ML estimates for known or invented materials

- Nb2MoReAu2 in #99, Re and Mo on each other's sites, charge: 0: ML-r2SCAN defect formation energy E_form of a closely spaced antisite pair -0.2 eV
- Cd6OS5 in #115, Cd and S on each other's sites, charge: 0: ML-r2SCAN defect formation energy E_form of a closely spaced antisite pair 3.5 eV
- Pd3Si in #59, Pd and Si on each other's sites, charge: 0: ML-r2SCAN defect formation energy E_form of a closely spaced antisite pair 2.3 eV
- WIr3 in P63/mmc, Ir and W on each other's sites, charge: 0: ML-r2SCAN defect formation energy E_form of a closely spaced antisite pair 1.6 eV
- Ag2GeMnTe4 in I-42m, Ag and Ge on each other's sites, charge: 0: ML-r2SCAN defect formation energy E_form of a closely spaced antisite pair 1.4 eV
- SrSn2Ge3Te6Se3 in #123, Ge and Sn on each other's sites, charge: 0: ML-r2SCAN+rVV10 defect formation energy E_form of a closely spaced antisite pair 0.1 eV
- MoPt12 in Im-3, Pt and Mo on each other's sites, charge: 0: ML-r2SCAN defect formation energy E_form of a closely spaced antisite pair 0.7 eV
- CoZn5 in Cmmm, Zn and Co on each other's sites, charge: 0: ML-r2SCAN defect formation energy E_form of a closely spaced antisite pair 0.1 eV
- Mg3ZnTe4 in #215, Mg and Zn on each other's sites, charge: 0: ML-r2SCAN defect formation energy E_form of a closely spaced antisite pair -0.1 eV
- ThMgIn in #194, Mg and In on each other's sites, charge: 0: ML-r2SCAN defect formation energy E_form of a closely spaced antisite pair 0.6 eV
- IrPt3Si4 in #6, Pt and Ir on each other's sites, charge: 0: ML-r2SCAN defect formation energy E_form of a closely spaced antisite pair 0.0 eV
- Sr4BTaO8 in #65, B and Ta on each other's sites, charge: 0: ML-r2SCAN defect formation energy E_form of a closely spaced antisite pair 2.3 eV
- CaHf7S12 in #12, Ca and Hf on each other's sites, charge: 0: ML-r2SCAN defect formation energy E_form of a closely spaced antisite pair 0.5 eV
- Tl7SnTa8 in #225, Tl and Sn on each other's sites, charge: 0: ML-r2SCAN+rVV10 defect formation energy E_form of a closely spaced antisite pair 0.1 eV
- Ca2FeAlAsS3 in P4/nmm, Al and Ca on each other's sites, charge: 0: ML-r2SCAN defect formation energy E_form of a closely spaced antisite pair 2.7 eV
- DyBi2O4Cl in #123, Bi and Dy on each other's sites, charge: 0: ML-r2SCAN defect formation energy E_form of a closely spaced antisite pair 0.8 eV